Crystal & Functional & Remark & Effective work function of the metal on the dielectric [eV] \\
\hline
film of crystalline NbPt on a-Al$_{2}$O$_{3}$ & ML-DFT (r2SCAN) & a learned potential made the glass; this method failed a lab check & 4.52 \\
ZrPt on amorphous HfO2 & ML-DFT (r2SCAN) & a learned potential made the glass; this method failed a lab check & 3.63 \\
Re3Sb on amorphous HfSiO4 & ML-DFT (r2SCAN) & a learned potential made the glass; this method failed a lab check & 4.70 \\
film of crystalline MoVC$_{2}$ on a-ZrO$_{2}$ & ML-DFT (r2SCAN) & a learned potential made the glass; this method failed a lab check & 4.30 \\
film of Sn on a-ZrO$_{2}$, with 2 interfacial O atoms per nm² & ML-DFT (r2SCAN) & a learned potential made the glass; this method failed a lab check & 4.41 \\
film of crystalline WZr on a-Al$_{2}$O$_{3}$ & ML-DFT (r2SCAN) & a learned potential made the glass; this method failed a lab check & 3.77 \\
film of LuRu on a-HfO$_{2}$ & ML-DFT (r2SCAN) & a learned potential made the glass; this method failed a lab check & 3.48 \\
film of largely disordered Zr$_{3}$Rh on a-HfSiO$_{4}$, with 7 interfacial O atoms per nm² & ML-DFT (r2SCAN) & a learned potential made the glass; this method failed a lab check & 3.84 \\
film of Mn$_{3}$Ta on a-Al$_{2}$O$_{3}$, with 7 interfacial O atoms per nm² & ML-DFT (r2SCAN) & a learned potential made the glass; this method failed a lab check & 4.80 \\
film of crystalline W$_{3}$Zr on a-ZrO$_{2}$, with 2 interfacial O atoms per nm² & ML-DFT (r2SCAN) & a learned potential made the glass; this method failed a lab check & 3.82 \\
film of Os$_{3}$Ir on a-SiO$_{2}$ & ML-DFT (r2SCAN) & a learned potential made the glass; this method failed a lab check & 4.64 \\
film of crystalline Ni$_{3}$Ti on a-ZrO$_{2}$, with 2 interfacial O atoms per nm² & ML-DFT (r2SCAN) & a learned potential made the glass; this method failed a lab check & 3.99 \\
W3Rh on amorphous ZrO2 with 4.5 O/nm² between them & ML-DFT (r2SCAN) & a learned potential made the glass; this method failed a lab check & 4.41 \\
film of crystalline NbTa on a-HfO$_{2}$ & ML-DFT (r2SCAN) & a learned potential made the glass; this method failed a lab check & 3.76 \\
film of Mo$_{3}$Y on a-ZrO$_{2}$, with 4.5 interfacial O atoms per nm² & ML-DFT (r2SCAN) & a learned potential made the glass; this method failed a lab check & 3.60 \\
film of crystalline NbYC$_{2}$ on a-Al$_{2}$O$_{3}$ & ML-DFT (r2SCAN) & a learned potential made the glass; this method failed a lab check & 3.70 \\
crystalline V3Al on amorphous SiO2 & ML-DFT (r2SCAN) & a learned potential made the glass; this method failed a lab check & 3.96 \\
film of crystalline W$_{3}$ZrC$_{4}$ on a-Al$_{2}$O$_{3}$ & ML-DFT (r2SCAN) & a learned potential made the glass; this method failed a lab check & 3.97 \\
MoW on amorphous HfSiO4 & ML-DFT (r2SCAN) & a learned potential made the glass; this method failed a lab check & 4.18 \\
Cr3Nb on amorphous Al2O3 & ML-DFT (r2SCAN) & a learned potential made the glass; this method failed a lab check & 3.97 \\
film of largely disordered TaNb on a-HfSiO$_{4}$, with 2 interfacial O atoms per nm² & ML-DFT (r2SCAN) & a learned potential made the glass; this method failed a lab check & 4.09 \\
film of CoB on a-ZrO$_{2}$ & ML-DFT (r2SCAN) & a learned potential made the glass; this method failed a lab check & 4.29 \\
film of Ta$_{3}$Nb on a-HfO$_{2}$ & ML-DFT (r2SCAN) & a learned potential made the glass; this method failed a lab check & 3.74 \\
largely disordered AgTc on amorphous ZrO2 with 7 O/nm² between them & ML-DFT (r2SCAN) & a learned potential made the glass; this method failed a lab check & 5.17 \\
film of crystalline CoPb on a-HfO$_{2}$ & ML-DFT (r2SCAN) & a learned potential made the glass; this method failed a lab check & 4.24 \\
film of crystalline MoZrN$_{2}$ on a-Al$_{2}$O$_{3}$, with 7 interfacial O atoms per nm² & ML-DFT (r2SCAN) & a learned potential made the glass; this method failed a lab check & 5.38 \\
film of ReMg on a-ZrO$_{2}$ & ML-DFT (r2SCAN) & a learned potential made the glass; this method failed a lab check & 3.54 \\
film of crystalline MoWN$_{2}$ on a-SiO$_{2}$ & ML-DFT (r2SCAN) & a learned potential made the glass; this method failed a lab check & 4.44 \\
film of crystalline Ta$_{3}$MoC$_{4}$ on a-HfSiO$_{4}$, with 7 interfacial O atoms per nm² & ML-DFT (r2SCAN) & a learned potential made the glass; this method failed a lab check & 4.57 \\
film of crystalline CdNb on a-ZrO$_{2}$, with 2 interfacial O atoms per nm² & ML-DFT (r2SCAN) & a learned potential made the glass; this method failed a lab check & 3.77 \\
WAl on amorphous HfO2 & ML-DFT (r2SCAN) & a learned potential made the glass; this method failed a lab check & 3.59 \\
film of crystalline W$_{3}$TaN$_{4}$ on a-HfO$_{2}$ & ML-DFT (r2SCAN) & a learned potential made the glass; this method failed a lab check & 4.75 \\